Approximate values from a learned model for possibly hypothetical materials

According to ML-DFT-r2SCAN, largely disordered AlPt on an amorphous Al2O3 substrate, interfacial oxygen 7 nm⁻² (remark: a learned potential made the glass; this method failed a lab check) has a Φm,eff of 4.72 eV.
According to ML-DFT-r2SCAN, largely disordered SrMo on an amorphous Al2O3 substrate, interfacial oxygen 7 nm⁻² (remark: a learned potential made the glass; this method failed a lab check) has a Φm,eff of 3.06 eV.
According to ML-DFT-r2SCAN, AuHf on amorphous HfSiO4 (remark: a learned potential made the glass; this method failed a lab check) has a Φm,eff of 3.99 eV.
According to ML-DFT-r2SCAN, crystalline NbInC2 on amorphous Al2O3 with 4.5 O/nm² between them (remark: a learned potential made the glass; this method failed a lab check) has a Φm,eff of 4.22 eV.
At the ML-DFT-r2SCAN level, Sc3W on an amorphous Al2O3 substrate (remark: a learned potential made the glass; this method failed a lab check) shows a Φm,eff of 3.42 eV.
According to ML-DFT-r2SCAN, crystalline BeCr on amorphous ZrO2 with 7 O/nm² between them (remark: a learned potential made the glass; this method failed a lab check) has a Φm,eff of 4.14 eV.
According to ML-DFT-r2SCAN, Lu on an amorphous HfSiO4 substrate, interfacial oxygen 2 nm⁻² (remark: a learned potential made the glass; this method failed a lab check) has a Φm,eff of 3.70 eV.
At the ML-DFT-r2SCAN level, Sb3W on an amorphous HfSiO4 substrate (remark: a learned potential made the glass; this method failed a lab check) shows a Φm,eff of 4.74 eV.
At the ML-DFT-r2SCAN level, AgAl on an amorphous HfO2 substrate (remark: a learned potential made the glass; this method failed a lab check) shows a Φm,eff of 3.52 eV.
According to ML-DFT-r2SCAN, Fe3Lu on an amorphous HfSiO4 substrate (remark: a learned potential made the glass; this method failed a lab check) has a Φm,eff of 3.86 eV.
According to ML-DFT-r2SCAN, crystalline Ga3Ba on amorphous ZrO2 (remark: a learned potential made the glass; this method failed a lab check) has a Φm,eff of 3.55 eV.
At the ML-DFT-r2SCAN level, CuMo on an amorphous ZrO2 substrate (remark: a learned potential made the glass; this method failed a lab check) shows a Φm,eff of 4.00 eV.
According to ML-DFT-r2SCAN, Sn3Cr on an amorphous HfO2 substrate (remark: a learned potential made the glass; this method failed a lab check) has a Φm,eff of 4.17 eV.
At the ML-DFT-r2SCAN level, crystalline Ti3GaN4 on an amorphous Al2O3 substrate (remark: a learned potential made the glass; this method failed a lab check) shows a Φm,eff of 3.43 eV.
According to ML-DFT-r2SCAN, largely disordered Be3W on an amorphous Al2O3 substrate (remark: a learned potential made the glass; this method failed a lab check) has a Φm,eff of 4.03 eV.
According to ML-DFT-r2SCAN, Ba3Au on an amorphous Al2O3 substrate, interfacial oxygen 4.5 nm⁻² (remark: a learned potential made the glass; this method failed a lab check) has a Φm,eff of 3.21 eV.
At the ML-DFT-r2SCAN level, CrIr on amorphous SiO2 (remark: a learned potential made the glass; this method failed a lab check) shows a Φm,eff of 4.48 eV.
At the ML-DFT-r2SCAN level, V3Cr on an amorphous ZrO2 substrate, interfacial oxygen 4.5 nm⁻² (remark: a learned potential made the glass; this method failed a lab check) shows a Φm,eff of 3.94 eV.
At the ML-DFT-r2SCAN level, largely disordered Al3Be on an amorphous Al2O3 substrate (remark: a learned potential made the glass; this method failed a lab check) shows a Φm,eff of 3.62 eV.
According to ML-DFT-r2SCAN, Tc3Ru on an amorphous HfSiO4 substrate (remark: a learned potential made the glass; this method failed a lab check) has a Φm,eff of 4.38 eV.
According to ML-DFT-r2SCAN, largely disordered Zr3Ca on an amorphous HfSiO4 substrate, interfacial oxygen 4.5 nm⁻² (remark: a learned potential made the glass; this method failed a lab check) has a Φm,eff of 3.72 eV.
At the ML-DFT-r2SCAN level, largely disordered BaOs on amorphous Al2O3 (remark: a learned potential made the glass; this method failed a lab check) shows a Φm,eff of 3.12 eV.
According to ML-DFT-r2SCAN, Ir3Pb on an amorphous SiO2 substrate (remark: a learned potential made the glass; this method failed a lab check) has a Φm,eff of 4.17 eV.
According to ML-DFT-r2SCAN, largely disordered Cd3Al on an amorphous Al2O3 substrate, interfacial oxygen 7 nm⁻² (remark: a learned potential made the glass; this method failed a lab check) has a Φm,eff of 4.63 eV.